Estimates from a network trained on simulations (not first-principles results).

Crystal & Symmetry & Case & Functional & Remark & Result \\
\hline
amorphous Hf65Ti22Ca13 oxynitride with 76% N & - & - & ML-r2SCAN+rVV10 & a learned potential made the glass & formation energy per atom (E_form) -2.1 eV/atom \\
Ti4GeO & Cmcm & - & ML-r²SCAN & - & incompressibility 162 GPa \\
interface of In0.4375Ga0.5625As0.0625P0.9375 with Al0.375Ga0.625As0.6875Sb0.3125 on a (110) Ge substrate & - & - & ML-HSE06 + SOC & this method failed a lab check & barrier height for electrons going from In0.4375Ga0.5625As0.0625P0.9375 to Al0.375Ga0.625As0.6875Sb0.3125 0.1 eV \\
elemental silver (Ag) & - & dilute limit of V doping & ML-r²SCAN & - & heat of solution with respect to the pure elemental solute 1.0 eV \\
Ba5P8 & I-4 & 300 K & ML-r2SCAN+rVV10 & - & lattice thermal conductivity κ_l in the absence of isotopic disorder 1.1 W/(m K) \\
Mg5Sc2Si8 & P4332 & - & ML-r²SCAN & - & resistivity ρ at 300 K 75 μΩ·cm \\
BeGa4S7 (0 1 0) surface & Imm2 & from the bulk band edges & ML-HSE06 & - & ionization potential (IP) 6.9 eV \\
Rh5Ru4Ga & P4/mmm & - & ML-r²SCAN & - & heat of formation -0.1 eV/atom \\
CrCoAg15Pt15 & P4/mmm & - & ML-r²SCAN & - & plasma frequency ω_p 5.1 eV \\
Ga2Ag2Bi2Te4S3 & I-42d & temperature: 300 & ML-r²SCAN & - & direction-averaged phonon thermal conductivity of the isotopically pure crystal at 300 K from the Boltzmann transport equation with r2SCAN 0.4 W/(m K) \\
NaGaSiO4 & P-62c & - & ML-r²SCAN & - & α_V/3 at 300 K 7 ×10⁻⁶ K⁻¹ \\
Ge(111) with a LaRu2 overlayer & - & - & ML-r²SCAN & - & specific interface energy γ_i -1.3 J m⁻² \\